Calculated results with some random noise added

ferroelectric orthorhombic HfO2, complex of scandium substituting for hafnium and a titanium atom occupying a hafnium site | approximate HSE06 | complex binding energy, Sc_Hf(-1) + Ti_Hf(-2) → Sc_Hf–Ti_Hf(-3) 0.25 eV
wurtzite GaN (P63mc), first-neighbour pair formed by As substituting for N and substitutional C on the N site | approximate HSE06 | thermodynamic charge transition level (+1/0) from the valence band 1.15 eV
α-Al2O3, Hf atom occupying an Al site paired with a Zr atom occupying an Al site | approximate HSE06 (remark: some electrons of Hf_Al–Zr_Al(-3) may be the host's own) | transition level above valence band (-2/-3) 7.46 eV
bulk 2H-WSe2, H at an interstitial site as a nearest neighbour of a single Ta atom replacing W | approximate HSE06 | binding energy, neutral complex from neutral partners 2 eV
diamond-cubic Ge (Fd-3m), As on Ge's site next to a vacancy of Ge | approximate HSE06 | energy of the -1/-2 transition above the valence band top 0.31 eV
silicon, one Zn atom in place of a host Si atom immediately neighbouring substitutional C on the Si site | approximate HSE06 | binding energy (attraction positive) for C_Si(0) + Zn_Si(-1) → C_Si–Zn_Si(-1) 0.53 eV
β-Si3N4, C occupying one Si site in the first coordination shell of Ge on the Si sublattice | approximate HSE06 | energy released by the reaction C_Si(0) + Ge_Si(0) → C_Si–Ge_Si(0) 0.32 eV
wurtzite ZnO, N on O's site next to interstitial H | approximate HSE06 | binding energy at E_F = mid-gap 1.22 eV